ML-r2SCAN gives orthorhombic Os4ZnSi (space group Pmc21) (remark: probably metallic, and in good metals electrons carry most of the heat) a minimum lattice thermal conductivity of 1.07 W/(m K).

ML-r2SCAN gives monoclinic ScTi2N3 (space group C2/m) (remark: probably metallic, and in good metals electrons carry most of the heat) a minimum lattice thermal conductivity of 2.72 W/(m K).

ML-r2SCAN+rVV10 gives monoclinic Cd2Zn2PSe2Br (space group Pc) a minimum lattice thermal conductivity of 0.485 W/(m K).

ML-r2SCAN gives tetragonal Ti2Nb2Ir (space group I4/mmm) (remark: probably metallic, and in good metals electrons carry most of the heat) a minimum lattice thermal conductivity of 0.90 W/(m K).

ML-r2SCAN gives tetragonal Co3Cu6IrSe4S8 (space group P4/m) (remark: probably metallic, and in good metals electrons carry most of the heat) a minimum lattice thermal conductivity of 0.737 W/(m K).

ML-r2SCAN predicts that trigonal Mg2HfN2 (space group P-3m1) (remark: probably metallic, and in good metals electrons carry most of the heat) has a minimum lattice thermal conductivity of 1.22 W/(m K).

ML-r2SCAN predicts that tetragonal TiNb3Ga2Co6 (space group P4/mmm) (remark: probably metallic, and in good metals electrons carry most of the heat) has a minimum lattice thermal conductivity of 1.23 W/(m K).

ML-r2SCAN predicts that BaIrSnGe2 (space group I4mm) (remark: probably metallic, and in good metals electrons carry most of the heat) has a minimum lattice thermal conductivity of 0.575 W/(m K).

ML-r2SCAN gives tetragonal CoZnAs (space group P4/nmm) (remark: probably metallic, and in good metals electrons carry most of the heat) a minimum lattice thermal conductivity of 1.01 W/(m K).

ML-r2SCAN predicts that hexagonal Zr2PdAgGe2 (space group P-6m2) (remark: probably metallic, and in good metals electrons carry most of the heat) has a minimum lattice thermal conductivity of 0.815 W/(m K).

ML-r2SCAN gives Sr4Pd3Hg (space group Pmm2) (remark: probably metallic, and in good metals electrons carry most of the heat) a minimum lattice thermal conductivity of 0.384 W/(m K).

ML-r2SCAN+U gives cubic Ca3FeYSi3O12 (space group Ia-3) a minimum lattice thermal conductivity of 1.82 W/(m K).

ML-r2SCAN+U predicts that orthorhombic FeBTiO5 (space group Cmc21) has a minimum lattice thermal conductivity of 2.17 W/(m K).

ML-r2SCAN predicts that ZnNi3Pd3Au (space group P4/mmm) (remark: probably metallic, and in good metals electrons carry most of the heat) has a minimum lattice thermal conductivity of 0.89 W/(m K).

ML-r2SCAN+U+rVV10 predicts that orthorhombic Lu2CrCl8 (space group Pca21) has a minimum lattice thermal conductivity of 0.395 W/(m K).

ML-r2SCAN predicts that Sr8Cd3Te2O9F15 (space group P4/nmm) (remark: probably metallic, and in good metals electrons carry most of the heat) has a minimum lattice thermal conductivity of 0.95 W/(m K).

ML-r2SCAN gives tetragonal AlCu3W3Se4S15 (space group P4mm) a minimum lattice thermal conductivity of 0.463 W/(m K).

ML-r2SCAN predicts that cubic TiNi2Pd4Se2S3 (space group F-43m) (remark: probably metallic, and in good metals electrons carry most of the heat) has a minimum lattice thermal conductivity of 0.607 W/(m K).

ML-r2SCAN gives monoclinic Sr2ScRuO6 (space group P21/c) a minimum lattice thermal conductivity of 1.51 W/(m K).

ML-r2SCAN gives tetragonal Sr5In3 (space group I4/mcm) (remark: probably metallic, and in good metals electrons carry most of the heat) a minimum lattice thermal conductivity of 0.301 W/(m K).

ML-r2SCAN+U predicts that orthorhombic MgCoAlO4 (space group Imma) has a minimum lattice thermal conductivity of 2.34 W/(m K).

ML-r2SCAN gives hexagonal Sr3AuCu3Ge2 (space group P-62m) (remark: probably metallic, and in good metals electrons carry most of the heat) a minimum lattice thermal conductivity of 0.517 W/(m K).

ML-r2SCAN+rVV10 gives monoclinic AlHCl2 (space group C2) a minimum lattice thermal conductivity of 0.672 W/(m K).

ML-r2SCAN gives orthorhombic Ca2IrCuZn4 (space group Amm2) (remark: probably metallic, and in good metals electrons carry most of the heat) a minimum lattice thermal conductivity of 0.614 W/(m K).